Estimated by a model fitted to DFT

[estimated r2SCAN+rVV10] Pm-3m Ni3Ge(110) on Pbcn V2C(110): interfacial work of separation = 5.75 J/m2
[estimated r2SCAN+rVV10] P63/mmc Er (0001) on top of P63/mmc Nb2GaC (10-10): interfacial work of separation = 2.66 J/m2
[estimated r2SCAN+rVV10] Pm-3m RuAl(110) on P4/nmm PbClF(001) (remark: this method failed a lab check: work of separation): interfacial work of separation = 0.76 J/m2
[estimated r2SCAN+rVV10] Pm-3m TiIr3 (111) on top of P6422 TaSi2 (10-11): interfacial work of separation = 4.49 J/m2
[estimated r2SCAN+rVV10] Im-3m W(100) on P63/mmc GaS(0001) (remark: this method failed a lab check: work of separation): interfacial work of separation = 1.6 J/m2
[estimated r2SCAN+rVV10] C2/m As2Te3 (100) on top of P-3m1 Sm2O2Se (01-11): interfacial work of separation = 0.22 J/m2
[estimated r2SCAN+rVV10] Cmcm Ta3N5 (110) on top of C2/c BiO2 (100): interfacial work of separation = 1.11 J/m2
[estimated r2SCAN+rVV10] Pm-3m ErMg (110) on top of Pm-3m PrCd (111): interfacial work of separation = 1.83 J/m2
[estimated r2SCAN+rVV10] Pm-3m HfIr3(100) on F-43m ZnSe(110) (remark: this method failed a lab check: work of separation): interfacial work of separation = 2.21 J/m2
[estimated r2SCAN+rVV10] Fddd TiSi2 (111) on top of Fm-3m Al (110): interfacial work of separation = 2.08 J/m2
[estimated r2SCAN+rVV10] Fm-3m YSe(100) on P6/mmm YCo5(10-10): interfacial work of separation = 2.72 J/m2
[estimated r2SCAN+rVV10] P63/mmc Ru (10-10) on top of Cmcm NbB (001): interfacial work of separation = 6.23 J/m2
[estimated r2SCAN+rVV10] P63/mmc V2AlC (0001) on top of R-3m HgIn (11-20): interfacial work of separation = 2.76 J/m2
[estimated r2SCAN+rVV10] R-3m AgInO2 (01-12) on top of Fm-3m MgO (100): interfacial work of separation = 0.93 J/m2
[estimated r2SCAN+rVV10] Ti(0001) on MgB-ended MgB2(10−14) (aluminium diboride structure) (remark: this method has passed no lab check, and failed one on pairs that react): interfacial work of separation = 3.83 J/m2
[estimated r2SCAN+rVV10] Fm-3m Co2MnGa (110) on top of I-42d AgGaS2 (101) (remark: this method failed a lab check: work of separation): interfacial work of separation = 1.72 J/m2
[estimated r2SCAN+rVV10] I4/mmm TiAl3 (001) on top of Fm-3m Mg2Ge (110) (remark: this method failed a lab check: work of separation): interfacial work of separation = 1.96 J/m2
[estimated r2SCAN+rVV10] Fm-3m Au(100) on I4/mcm Ta2B(211): interfacial work of separation = 3.61 J/m2
[estimated r2SCAN+rVV10] P63mc MgTe (11-20) on top of Fm-3m K2Pt (110): interfacial work of separation = 0.58 J/m2
[estimated r2SCAN+rVV10] Pm-3n Cr3Si (110) on top of Pm-3m TbZn (111): interfacial work of separation = 3.88 J/m2
[estimated r2SCAN+rVV10] Cmcm Pd3S (111) on top of Cmcm ZrSi (001): interfacial work of separation = 4.06 J/m2
[estimated r2SCAN+rVV10] P63/mmc InGaO3(0001) on Pm-3m SrZrO3(110): interfacial work of separation = 2 J/m2
[estimated r2SCAN+rVV10] P63/mmc PtSb(10-10) on Pm-3m PrHg(100): interfacial work of separation = 2.33 J/m2
[estimated r2SCAN+rVV10] P4/mbm Nb3B2(100) on C2/c Y2SiO5(10-1) (remark: this method failed a lab check: work of separation): interfacial work of separation = 1.89 J/m2